Surrogate-model predictions for possibly hypothetical materials.

ML-r2SCAN meta-GGA run on Si0.92Y0.05Al0.03ON0.64 glass (remark: a learned potential made the glass) finished: estimated gap with tail states = 3.52 eV
ML-r2SCAN meta-GGA run on amorphous Sr36Ta35Si29 oxide (remark: a learned potential made the glass) finished: estimated gap with tail states = 4.03 eV
ML-HSE06 hybrid DFT run on Ga10Si52As25S13 glass (at.%) (remark: a learned potential made the glass) finished: estimated band gap excluding tail states = 2.04 eV
ML-HSE06 hybrid DFT run on (SiO2)0.616(Ta2O5)0.258(MgO)0.126 glass (remark: a learned potential made the glass) finished: estimated gap with tail states = 4.97 eV
ML-HSE06 hybrid DFT run on amorphous Ge29Sb15Se56 (remark: a learned potential made the glass) finished: estimated band gap excluding tail states = 1.91 eV
ML-r2SCAN meta-GGA run on (Ta2O5)0.357(Sc2O3)0.23(SiO2)0.413 glass (remark: a learned potential made the glass) finished: estimated gap with tail states = 3.88 eV
ML-HSE06 hybrid DFT run on (SiO2)0.67(MgO)0.33 glass (remark: a learned potential made the glass) finished: estimated gap with tail states = 5.51 eV
ML-r2SCAN meta-GGA run on (GeO2)0.701(Y2O3)0.13(MgO)0.169 glass (remark: a learned potential made the glass) finished: estimated gap with tail states = 3.73 eV
ML-r2SCAN+D3 run on Ga13As36Se51 glass (at.%) (remark: a learned potential made the glass) finished: estimated band gap excluding tail states = 1.58 eV
ML-HSE06 hybrid DFT run on Te70As30 glass (remark: a learned potential made the glass) finished: estimated band gap excluding tail states = 1.25 eV
ML-r2SCAN meta-GGA run on Y2O3–Ga2O3–Al2O3 glass (47 mol% Y2O3, 33 mol% Ga2O3, 20 mol% Al2O3) (remark: a learned potential made the glass) finished: estimated gap with tail states = 3.86 eV
ML-HSE06 hybrid DFT run on amorphous As72Ta28 oxide (remark: a learned potential made the glass) finished: estimated gap with tail states = 4.48 eV